Properties predicted by machine learning for real and hypothetical materials:

Crystal & Theory & Valence offset (film less substrate) [eV] \\
\hline
P21/m Bi2In4S9(001) on Cmcm InI(010) & ML-r2SCAN+rVV10 with HSE06 band edges & -1.4 \\
tetragonal RuIn$_3$(100) with a SiC(110) [F$\bar{4}$3m] overlayer & ML-r2SCAN+rVV10 with HSE06 band edges & -1.1 \\
cubic CdTe(110) with an orthorhombic AlGaN$_2$(010) [wurtzite (10-10)] overlayer & ML-r2SCAN+rVV10 with HSE06 band edges & -1.3 \\
cubic Cs$_2$SnCl$_6$(111) with an orthorhombic AlTaO$_4$(010) overlayer & ML-r2SCAN+rVV10 with HSE06 band edges & 1.1 \\